tetragonal LiRuCl2F4 [P-421m, tetragonal] was studied in ML-r2SCAN+rVV10, where its estimated band-gap energy equals 1.14 eV.